Estimated by a model fitted to DFT

alpha-Al2O3, aluminum-site zirconium adjacent to aluminum-site beryllium
functional: ML-DFT-HSE06
binding energy (positive if they attract) (between neutral defects): 5.77 eV

bixbyite In2O3, indium-site molybdenum adjacent to indium-site boron
functional: estimated DFT-HSE06
binding energy (positive if they attract) (B_In(0) + Mo_In(+1) → B_In–Mo_In(+1)): 0.33 eV